Estimates from a network trained on simulations for known or invented materials (not simulated directly)

Calculations on TiTl₃F₆ in P2₁/c with ML-r2SCAN+U, with HSE06's ε∞ yield a low-frequency dielectric constant of 18.
With ML-r²SCAN, we obtain for In₇TlF₂₄ in P1̄ a low-frequency dielectric constant of 8.
With ML-r2SCAN+U and HSE06, we obtain for InRhVF6 in P312 a low-frequency dielectric constant of 9.
With ML-r2SCAN and r2SCAN+rVV10, we obtain for Mg₅TeSe₃S in P1 a low-frequency dielectric constant of 7.